Machine-learning estimates, not calculations

| Formula | Method | Remark | W_sep [J m⁻²] |
|---|---|---|---|
| WSi2(101) covered by Al(111) | ML-r2SCAN+rVV10 | this method has passed no lab check, and failed one on pairs that react | 2.45 |
| Mo2N(001) [I41/amd] deposited on MoSi2(001) [I4/mmm] | ML-r2SCAN+rVV10 | - | 3.26 |
| Os(10-10) [P63/mmc] deposited on OsP2(010) [Pnnm] | ML-r2SCAN+rVV10 | this method failed a lab check: work of separation | 3.83 |
| Ir4Si5(001) [P21/m] deposited on SnF3(100) [Fm-3m] | ML-r2SCAN+rVV10 | this method failed a lab check: work of separation | 0.93 |
| Pnnm PtGe2(010) on Im-3m W(110) | ML-r2SCAN+rVV10 | - | 3.58 |
| FeAl6(001) [Cmcm] deposited on Ta(100) [Im-3m] | ML-r2SCAN+rVV10 | - | 4.21 |
| SnF3(111) [Fm-3m] deposited on Mg3Sb2(0001) [P-3m1] | ML-r2SCAN+rVV10 | - | 1.17 |
| Hf3Si2(100) [P4/mbm] deposited on BeS(110) [F-43m] | ML-r2SCAN+rVV10 | this method failed a lab check: work of separation | 1.29 |
| CuAl2(211) [I4/mcm] deposited on ScGe(010) [Cmcm] | ML-r2SCAN+rVV10 | - | 2.17 |
| Os(0001) on RhSi(110) (FeSi structure) | ML-r2SCAN+rVV10 | this method has passed no lab check, and failed one on pairs that react | 3.89 |
| ZrTe(10-10) [P-6m2] deposited on Ni3Si(110) [Pm-3m] | ML-r2SCAN+rVV10 | - | 1.98 |
| HfO2(001) [P42/nmc] deposited on CaO(100) [Fm-3m] | ML-r2SCAN+rVV10 | - | 1.01 |
| Pm-3m Na3OCl(100) on I-42d AgAlSe2(101) | ML-r2SCAN+rVV10 | - | 1.11 |
| Bi2GeO5(100) [Cmc21] deposited on ZnSiAs2(100) [I-42d] | ML-r2SCAN+rVV10 | - | 0.81 |
| Zn(10-10) [P63/mmc] deposited on SrN6(011) [Fddd] | ML-r2SCAN+rVV10 | this method failed a lab check: work of separation | 0.37 |
| Pb-terminated PbTiO3(100) covered by Sc(0001) | ML-r2SCAN+rVV10 | this method failed a lab check: a work of adhesion's change between two substrates | 1.9 |